compound & method & remark & work of separation [J/m²] \\
\hline
Ni(111) on PbO(001) (litharge structure) & ML-r²SCAN+rVV10 & this method failed a lab check & 0.97 \\
Pt(001) on C(110) (diamond structure) & ML-r²SCAN+rVV10 & this method failed a lab check & 4.66 \\
Cd(0001)/NaTaO$_3$(001) interface & ML-r²SCAN+rVV10 & this method failed a lab check & 0.46 \\
Nb(110)/Si$_2$N$_2$O(110) interface & ML-r²SCAN+rVV10 & this method failed a lab check & 2.55 \\
Rh(111) on Ti-ended Ti2AlN(0001) (211 MAX structure) & ML-r²SCAN+rVV10 & this method failed a lab check & 6.41 \\
Pb(001)/La$_2$SiO$_5$(−101) interface & ML-r²SCAN+rVV10 & this method failed a lab check & 0.45 \\
Rh(001) on AlN(11−20) (wurtzite structure) & ML-r²SCAN+rVV10 & this method failed a lab check & 2.72 \\
Ir(001) on YF3(111) (β-YF3 structure) & ML-r²SCAN+rVV10 & this method failed a lab check & 0.72 \\